# A fitted model's guesses

When a titanium dopant on a tantalum site ($\mathrm{Ti_{Ta}}$) in Sr$_4$Ta$_2$O$_9$ [#176] is calculated with ML-DD-RSH-CAM (remark: further charges may be stable), the ε(−1/0) − E$_v$ is 2.7 eV.
When the selenium vacancy ($\mathrm{V_{Se}}$) in Ag$_2$BeSnSe$_4$ [#82] is calculated with ML-HSE06 (remark: further charges may be stable), the ε(−1/0) − E$_v$ is 1.5 eV.
We ran ML-HSE06 on copper in an interstitial position ($\mathrm{Cu_{i}}$) in BaSrYNbO$_6$ [#16] (remark: further charges may be stable) and found that its ε(−1/0) − E$_v$ is 4.1 eV.
We ran ML-r²SCAN with HSE06 band edges on a nitrogen self-interstitial ($\mathrm{N_{i}}$) in cadmium tin nitride [#189] (remark: further charges may be stable) and found that its ε(−1/0) − E$_v$ is 1.1 eV.
When Mg on Sc's site in Lu3ScO6 [R-3] is calculated with ML-HSE06 (remark: further charges may be stable), the ε(−1/0) − E$_v$ is 0.6 eV.
When Cr on Ga's site in Ga2Se3 [Cc] is calculated with ML-HSE06 (remark: further charges may be stable), the ε(−1/0) − E$_v$ is 0.9 eV.
We ran ML-PBE0 on a manganese dopant on a zirconium site ($\mathrm{Mn_{Zr}}$) in zirconium dioxide [#14] (remark: further charges may be stable) and found that its ε(−1/0) − E$_v$ is 2.0 eV.
We ran ML-r²SCAN with HSE06 band edges on N on O's site in CaO2 [C2/c] (remark: further charges may be stable) and found that its ε(−1/0) − E$_v$ is 2.9 eV.